# Estimates from a network trained on simulations for real and hypothetical materials (not simulated directly)

ML-r2SCAN+rVV10 predicts that BeAl2O4 (101) covered by Tl (0001) (remark: this method failed a lab check) has an interfacial cleavage energy of 0.6 J/m2. ML-r2SCAN+rVV10 gives corundum-structured In2O3 (0001) covered by Pb (111) (remark: this method failed a lab check) an interfacial cleavage energy of 1.0 J/m2. ML-r2SCAN+rVV10 predicts that Ta2Si (112) covered by CuAu (101) (remark: this method failed a lab check) has an interfacial cleavage energy of 3.3 J/m2. ML-r2SCAN+rVV10 gives BaWO4 (101) covered by Pt (111) (remark: this method failed a lab check) an interfacial cleavage energy of 0.6 J/m2. ML-r2SCAN+rVV10 gives S-terminated Ti2SC (0001) covered by Ga (010) (remark: this method failed a lab check) an interfacial cleavage energy of 1.5 J/m2. ML-r2SCAN+rVV10 gives LiYF4 (112) covered by Cu3Au (111) (remark: this method failed a lab check) an interfacial cleavage energy of 0.4 J/m2. ML-r2SCAN+rVV10 predicts that Ca-terminated CaTiO3 (010) covered by Mo (110) (remark: this method failed a lab check) has an interfacial cleavage energy of 1.3 J/m2. ML-r2SCAN+rVV10 gives ZnTiO3 (10−14) covered by Cu (111) (remark: this method failed a lab check) an interfacial cleavage energy of 1.1 J/m2. ML-r2SCAN+rVV10 predicts that Li2O (111) covered by Os (0001) (remark: this method failed a lab check) has an interfacial cleavage energy of 0.7 J/m2. ML-r2SCAN+rVV10 predicts that Ta3N5 (011) covered by NiAl (110) (remark: this method failed a lab check) has an interfacial cleavage energy of 1.4 J/m2. ML-r2SCAN+rVV10 predicts that In(101) on Sc2Si2O7(111) (thortveitite structure) (remark: this method failed a lab check) has an interfacial cleavage energy of 0.4 J/m2. ML-r2SCAN+rVV10 gives B-terminated TiB2 (0001) covered by Co (0001) (remark: this method failed a lab check) an interfacial cleavage energy of 5.0 J/m2. ML-r2SCAN+rVV10 gives WC-terminated W2C (110) covered by Rh (001) (remark: this method failed a lab check) an interfacial cleavage energy of 5.1 J/m2. ML-r2SCAN+rVV10 predicts that Cu(001) on Mg2SiO4(100) (olivine structure) (remark: this method failed a lab check) has an interfacial cleavage energy of 1.0 J/m2. ML-r2SCAN+rVV10 gives Ga(010) on BaSO4(001) (baryte structure) (remark: this method failed a lab check) an interfacial cleavage energy of 0.3 J/m2. ML-r2SCAN+rVV10 gives In(101) on LaB6(111) (calcium hexaboride structure) (remark: this method failed a lab check) an interfacial cleavage energy of 0.9 J/m2. ML-r2SCAN+rVV10 predicts that SrO-terminated SrTiO3 (001) covered by Mg (0001) (remark: this method failed a lab check) has an interfacial cleavage energy of 0.7 J/m2. ML-r2SCAN+rVV10 gives Ir(001) on TiAl-ended Ti3AlC(111) (antiperovskite structure) (remark: this method failed a lab check) an interfacial cleavage energy of 6.5 J/m2. ML-r2SCAN+rVV10 gives Pd(001) on ZrSi2(001) (C49 structure) (remark: this method failed a lab check) an interfacial cleavage energy of 4.7 J/m2. ML-r2SCAN+rVV10 predicts that β-silicon nitride-structured Si3N4 (10−10) covered by CuPd (110) (remark: this method failed a lab check) has an interfacial cleavage energy of 2.3 J/m2. ML-r2SCAN+rVV10 predicts that ε-TaN-structured TaN (10−11) covered by Os (0001) (remark: this method failed a lab check) has an interfacial cleavage energy of 4.0 J/m2. ML-r2SCAN+rVV10 gives PtSi (210) covered by CuPd (110) (remark: this method failed a lab check) an interfacial cleavage energy of 3.1 J/m2. ML-r2SCAN+rVV10 gives W(110) on Nb2C(0001) (anti-CdI2 structure) (remark: this method failed a lab check) an interfacial cleavage energy of 5.9 J/m2. ML-r2SCAN+rVV10 predicts that MgF2 (100) covered by Cd (0001) (remark: this method failed a lab check) has an interfacial cleavage energy of 0.2 J/m2. ML-r2SCAN+rVV10 gives Ni2Si (100) covered by Os (0001) (remark: this method failed a lab check) an interfacial cleavage energy of 4.4 J/m2. ML-r2SCAN+rVV10 predicts that RuSi (110) covered by Cd (0001) (remark: this method failed a lab check) has an interfacial cleavage energy of 1.6 J/m2. ML-r2SCAN+rVV10 gives Ti2N (111) covered by CoAl (110) (remark: this method failed a lab check) an interfacial cleavage energy of 3.1 J/m2. ML-r2SCAN+rVV10 gives MoB (112) covered by Rh (111) (remark: this method failed a lab check) an interfacial cleavage energy of 4.9 J/m2. ML-r2SCAN+rVV10 gives Cu(111) on Mo2C(111) (ζ-Fe2N structure) (remark: this method failed a lab check) an interfacial cleavage energy of 3.1 J/m2. ML-r2SCAN+rVV10 predicts that LiTaO3 (10−10) covered by Tl (0001) (remark: this method failed a lab check) has an interfacial cleavage energy of 0.4 J/m2. ML-r2SCAN+rVV10 gives Li3PO4 (010) covered by Sb (0001) (remark: this method failed a lab check) an interfacial cleavage energy of 0.2 J/m2. ML-r2SCAN+rVV10 gives Pd2Si (10−11) covered by CoAl (110) (remark: this method failed a lab check) an interfacial cleavage energy of 3.0 J/m2.